These calculated values have been blurred a little, so none is exact

We ran approximate HSE06 on the Mg_Ti-Mg_Ti complex in anatase TiO2 (remark: the host may rearrange around Mg_Ti–Mg_Ti(0); the host may rearrange around Mg_Ti–Mg_Ti(-1)) and found that its 0/-1 level, VBM-referenced is 1.11 eV. When Al substituting for Zr paired with one Y atom in place of a host Zr atom at nearest-neighbour distance in Hf0.5Zr0.5O2 in hafnia's polar orthorhombic form, with Hf and Zr in alternate (001) planes is calculated with approximate HSE06 (remark: the host may rearrange around Al_Zr–Y_Zr(+1)), the transition level above valence band (+1/0) is -0.09 eV. When a H interstitial in 4H-SiC is calculated with approximate HSE06, the thermodynamic +1/-1 level above the valence band is 1.49 eV. We ran approximate HSE06 on B occupying one Si site as a nearest neighbour of an empty N lattice site in β-Si3N4 (remark: B_Si–v_N(-2) has rearranged away from the named sites; B_Si–v_N(-4) can rearrange into a lower defect; the host may rearrange around B_Si–v_N(-4); B_Si–v_N(-4) may not be converged) and found that its transition level above valence band (-2/-4) is 5.64 eV. We ran approximate HSE06 on Al on Hf's site next to Ti on Hf's site in m-HfO2 (remark: the host may rearrange around Al_Hf–Ti_Hf(+1)) and found that its location of ε(+1/0) above the valence band edge is 0.89 eV. We ran approximate HSE06 on a V_Al vacancy in α-Al2O3 (remark: v_Al can rearrange into a lower defect) and found that its ε(-1/-2) referenced to the valence band edge is 1.27 eV. We ran approximate HSE06 on the Sr-on-Zr substitution with the Sr_Zr substitutional defect as its nearest neighbour in monoclinic ZrO2 (remark: the host may rearrange around Sr_Zr–Sr_Zr(-2)) and found that its ε(-2/-4) − E_V is 2.39 eV. When W on Mo's site next to a vacancy of Mo in 2H-MoS2 (space group P63/mmc) is calculated with approximate HSE06 (remark: W_Mo–v_Mo(-3) may not be converged), the position of the -2/-3 level above the VBM is 1.35 eV. When carbon in place of one silicon atom paired with substitutional magnesium on the silicon sublattice in alpha-quartz SiO2 is calculated with approximate HSE06 (remark: C_Si–Mg_Si(+2) can rearrange into a lower defect; the host may rearrange around C_Si–Mg_Si(+2); the host may rearrange around C_Si–Mg_Si(+1); C_Si–Mg_Si can rearrange into a lower defect), the ε(+2/+1) − E_V is 0.41 eV. We ran approximate HSE06 on the V_Ge defect as a nearest neighbour of one Sb atom in place of a host Ge atom in diamond-cubic Ge (space group Fd-3m) and found that its (-2/-3) level measured from the valence band maximum is 1.26 eV. When Cd replacing a Ga atom next to Zn substituting for Ga in 3C-GaP is calculated with approximate HSE06, the E(-1/-2) − E_VBM is 0.59 eV. When a vacancy left by a missing O atom in the first coordination shell of Ga occupying one Mg site in rock-salt MgO is calculated with approximate HSE06, the +1/0 level, VBM-referenced is 5.88 eV. We ran approximate HSE06 on Zr on the In site beside N substituting for O in bixbyite In2O3 and found that its +2/0 charge-state transition energy above the VBM is 1.33 eV. When the F_O substitutional defect with an empty O lattice site as its nearest neighbour in bixbyite Sc2O3 is calculated with approximate HSE06, the (-1/-3) level measured from the valence band maximum is 5.45 eV. When P replacing a Si atom paired with a Si_Hf substitution in HfSiO4 (space group I41/amd) is calculated with approximate HSE06 (remark: P_Si–Si_Hf(-4) may not be converged; the host may rearrange around P_Si–Si_Hf(-4)), the location of ε(-1/-4) above the valence band edge is 5.99 eV. When Hf on Al's site next to interstitial N in wurtzite AlN is calculated with approximate HSE06, the energy of the +2/+1 transition above the valence band top is 0.73 eV. When the N_O substitutional defect as a nearest neighbour of the Al_Ga substitutional defect in β-Ga2O3 is calculated with approximate HSE06, the (0/-1) level measured from the valence band maximum is 2.05 eV. When a complex of In replacing a Ga atom and the N vacancy in wurtzite GaN (space group P63mc) is calculated with approximate HSE06, the transition level above valence band (+3/+2) is -0.2 eV. When Bi in place of one Si atom next to interstitial N in diamond cubic Si (space group Fd-3m) is calculated with approximate HSE06, the location of ε(+2/+1) above the valence band edge is -0.44 eV. We ran approximate HSE06 on a complex of N at a Te site and a P_Te substitution in zinc-blende ZnTe (remark: the host may rearrange around N_Te–P_Te(+2)) and found that its transition level above valence band (+2/-2) is 0.4 eV. We ran approximate HSE06 on F on O's site next to interstitial O in cubic Y2O3 (space group Ia-3) (remark: the host may rearrange around F_O–O_i(+2); the host may rearrange around F_O–O_i(+1)) and found that its +2/+1 thermodynamic level (from VBM) is 0.98 eV. We ran approximate HSE06 on the first-neighbour pair formed by N on the O sublattice and one F atom in place of a host O atom in hexagonal La2O3 and found that its 0/-2 charge-state transition energy above the VBM is 5.01 eV. When a nearest-neighbor pair of tin at a gallium site and silicon on the gallium site in zinc-blende GaAs (space group F-43m) is calculated with approximate HSE06 (remark: at or just beyond a band edge in HSE06), the ε(+2/+1) − E_V is 1.42 eV. We ran approximate HSE06 on a missing silicon atom paired with a V_Si vacancy in SiGe, ordered as zinc blende (the real alloy is random) (remark: v_Si–v_Si(+1) can rearrange into a lower defect; v_Si–v_Si(0) can rearrange into a lower defect; v_Si–v_Si can rearrange into a lower defect) and found that its thermodynamic charge transition level (+1/0) from the valence band is 0.02 eV.